Output of a DFT surrogate for known or invented materials (not simulated directly):

[ML-r2SCAN+rVV10 with HSE06 band edges] Pb(111) on YVO4(100) (zircon structure): φ_Bn = 0.26 eV